compound  symmetry  case  functional  result
monoclinic Ti2CaF10  No. 15  -  ML-r²SCAN  band gap pressure coefficient 26 meV/GPa
orthorhombic AuCd2Zn2AlCa3  No. 62  -  ML-r²SCAN  imaginary part of the dielectric constant due to interband transitions at 1.25 eV 28
rhombohedral MoAs3W4O12  No. 148  -  ML-r2SCAN+U shifted to the HSE06 gap  refractive index along the c axis at 589 nm 2.6
(0001)-oriented hexagonal LuHSe surface  No. 187  from the bulk band edges  ML-r²SCAN  E_vac − E_CBM 4.2 eV
cubic La6Tm2Ge  No. 225  -  ML-r²SCAN  spin-orbit-corrected cohesive energy E_coh 4.1 eV/atom
RhCu6Zn5  Cmmm  -  ML-r²SCAN  reflectance (λ = 450 nm) 58 %
(1 0 1)-oriented tetragonal InZn2AgS4 surface  No. 121  -  ML-r2SCAN+rVV10  estimated surface gap 1.5 eV
hexagonal Sr2OS  No. 194  -  ML-r2SCAN+rVV10  estimated hydrostatic deformation potential of the gap (dE_g/dlnV) 0.6 eV